Estimates for ideal, clean interfaces

estimated r2SCAN+rVV10 run on Fd-3m ZrMo2(110) on P-31c Ti3O(10-11) finished: work of separation = 4.17 J/m²